Machine-learning estimates for real and hypothetical materials (not simulated directly):

When ZrNi on amorphous ZrO2 is calculated with ML-DFT-r2SCAN (remark: a learned potential made the glass), the work of separation W_sep without relaxation is 3.7 J m-2.
We ran ML-DFT-r2SCAN on ScNbWC₃ (space group I4mm) and found that its shear elastic modulus is 200 GPa.
When rhombohedral B(11-20) grown on orthorhombic PbZrO₃(100) is calculated with ML-r2SCAN+rVV10 (remark: this method failed a lab check), the work per unit area to separate the interface into two free surfaces is 1.9 J m-2.
When a ScCu₂Ga/diamond(001) Schottky junction is calculated with ML-r2SCAN with HSE06 band edges (remark: this method failed a lab check), the n-type SBH is 4.1 eV.
We ran ML-DFT-r2SCAN on a (115)-oriented surface of HoNi₅As (space group P4/mmm) and found that its E_vac − E_F is 4.2 eV.
When a Mg antisite on the Sc site (Mg_Sc) in MgSc₂Se₄ (space group Fd-3m) (in the growth that favours it most) is calculated with ML-r2SCAN with HSE06 band edges (remark: further charges may be stable), the formation energy (E_F = E_g/2) is 0.3 eV.
When P6/mmm HfB2(0001) on P63mc CdS(0001)B, fit 2 is calculated with ML-r2SCAN+rVV10 (remark: this method failed a lab check), the work per unit area to separate the interface into two free surfaces is 3.3 J m-2.
We ran ML-DFT-r2SCAN on the O_Ti + Ti_O antisite pair in TiO₂ (space group P4₂/nmc) (charge: 0) and found that its total energy change on exchanging the positions of two nearby atoms is 9.9 eV.
We ran ML-r2SCAN with HSE06 band edges on a Ti₂Cu₃/ZnO(0001) Schottky junction (remark: this method failed a lab check) and found that its n-type SBH is -0.7 eV.
We ran ML-r2SCAN+rVV10 on the Au(001)/TiAl-ended antiperovskite-structured Ti₃AlN(111) interface (remark: this method failed a lab check) and found that its reversible work per unit area to separate the interface into two free surfaces is 4.2 J m-2.
When Na₄ZrO₄ (space group P-1) (at 300 K) is calculated with ML-DFT-r2SCAN, the κ_L (isotopically pure) is 3 W/mK.
When amorphous Al-doped Nb₂O₅ (21 cation % Al) is calculated with ML-r2SCAN with HSE06's shift (remark: a learned potential made the glass; this method failed a lab check), the estimated optical band gap E_g from the Tauc plot is 4.2 eV.
We ran ML-DFT-r2SCAN on the Ge_Pt + Pt_Ge antisite pair in PtGe₃O₈ (space group C2) (charge: 0) and found that its total energy change on exchanging the positions of two nearby atoms is 0.1 eV.
We ran ML-r2SCAN+rVV10 with HSE06 band edges on cubic RbHgF₃(110) covered by hexagonal PtSb(10-11) (remark: this method failed a lab check) and found that its n-type SBH is 0.4 eV.
When TmMn₄Al₈ (space group I4/mmm) is calculated with ML-DFT-r2SCAN, the shear elastic modulus is 86 GPa.
When amorphous germanium-arsenic-tellurium-selenium (18 at.% Ge, 25 at.% As, 21 at.% Te and 36 at.% Se) is calculated with ML-r2SCAN+D3 (remark: a learned potential made the glass), the estimated E_g excluding tail states is 1.4 eV.
When GeNb₂O₆ (space group R3) is calculated with ML-DFT-HSE06, the estimated band gap is 3.2 eV.
When Ti₄FeIr₅ (space group P4/mmm) is calculated with ML-DFT-r2SCAN, the plasma frequency is 4.3 eV.
We ran ML-DFT-HSE06 on LaY₃Al₁₂O₂₄ (space group P31m) and found that its estimated band gap is 6.1 eV.
When CrBi₂SF₈ (space group P2₁/c) is calculated with ML-DFT-HSE06, the estimated band gap is 3.0 eV.
When LaNbAl₈Pd₅ (space group P4/mmm) is calculated with ML-DFT-r2SCAN, the incompressibility is 128 GPa.
We ran ML-r2SCAN+rVV10 with HSE06 band edges on tetragonal Ba₂OTe(001) covered by orthorhombic Ti₃B₄(001) (remark: this method failed a lab check) and found that its n-type SBH is -0.2 eV.
When a neutral Zr vacancy (V_Zr) in Zr₆NiIn₂ (space group P-62m) (Zr-rich) is calculated with ML-DFT-r2SCAN, the E_f is 2.6 eV.
We ran ML-r2SCAN with HSE06 band edges on Pd at the Cu position (Pd_Cu) in Cu₃PSe₃S (space group Cm) (in the growth that favours it most) (remark: further charges may be stable) and found that its formation energy (E_F = E_g/2) is 1.4 eV.
When β-Al₀.₅In₀.₂₅Ga₁.₂₅O₃/β-AlIn₀.₅Ga₀.₅O₃ grown on β-Ga₂O₃(001) is calculated with an ML model of a dielectric-dependent hybrid + SOC (remark: this method failed a lab check), the valence band step from β-AlIn₀.₅Ga₀.₅O₃ to β-Al₀.₅In₀.₂₅Ga₁.₂₅O₃ is 0.0 eV.
When a (2-1-16)-oriented surface of Cs₄TlBr₆ (space group R-3) is calculated with ML-r2SCAN+rVV10, the surface energy γ is 0.2 J m-2.
We ran ML-r2SCAN+rVV10 on amorphous Hf75Ge13S6Ta6 oxide (remark: a learned potential made the glass) and found that its volumetric mass density is 8.2 g/cm³.
We ran ML-DFT-r2SCAN on a (110)-oriented surface of Sr₄Ni₂O₇ (space group Cmmm) and found that its ionization potential is 2.9 eV.
When Sb on Se's site in TeSe5 (space group C2) is calculated with ML-r2SCAN+rVV10 with HSE06 band edges (remark: further charges may be stable), the acceptor ionization energy (0/-) is 0.3 eV.
When a (100)-oriented surface of CaCl₂F₈ (space group C2/c) is calculated with ML-DFT-r2SCAN, the surface energy γ is 0.1 J m-2.
We ran ML-DFT-HSE06 on amorphous germanium-arsenic-tellurium-selenium (14 at.% Ge, 23 at.% As, 18 at.% Te and 45 at.% Se) (remark: a learned potential made the glass) and found that its estimated E_g excluding tail states is 1.9 eV.
We ran an ML model of the study of adsorption in HSE06 (starting from r2SCAN's structures) on a (301)-oriented surface of LiLa(CO₃)₂ (space group C2/c) and found that its H adsorption energy (HSE06) is 1.5 eV.